silver(I) nitrate (space group R3c), calcium atom occupying a silver lattice site (Ca_Ag) | ML-DFT-HSE06 (remark: further charges may be stable) | (1+/0) defect level above the top of the valence band: 2.97 eV
Mg2VWO6 (space group P-1), N on O's site | ML-r2SCAN with HSE06 band edges (remark: further charges may be stable) | (1+/0) defect level above the top of the valence band: 0.43 eV
Rb6AsP (space group P-6m2), sulfur atom occupying a phosphorus lattice site (S_P) | ML-DD-RSH-CAM (remark: further charges may be stable) | (1+/0) defect level above the top of the valence band: 0.93 eV
cadmium indium selenide (space group Fddd), native selenium interstitial (Se_i) | ML-r2SCAN+rVV10 with HSE06 band edges (remark: further charges may be stable) | (1+/0) defect level above the top of the valence band: 0.50 eV
La2CuGaSe5 (space group Cmc21), silicon atom occupying a gallium lattice site (Si_Ga) | ML-DFT-HSE06 (remark: further charges may be stable) | (1+/0) defect level above the top of the valence band: 1.28 eV
LiPa3O8 (space group I4/mmm), oxygen vacancy (V_O) | ML-DFT-HSE06 (remark: further charges may be stable) | (1+/0) defect level above the top of the valence band: 3.94 eV
calcium thiogallate (space group Cccm), gallium-on-calcium antisite defect (Ga_Ca) | ML-r2SCAN with HSE06 band edges (remark: further charges may be stable) | (1+/0) defect level above the top of the valence band: 1.47 eV
CdInPSe (space group R3m), Tm on Cd's site | ML-r2SCAN+rVV10 with HSE06 band edges (remark: further charges may be stable; 4f levels left out) | (1+/0) defect level above the top of the valence band: 1.35 eV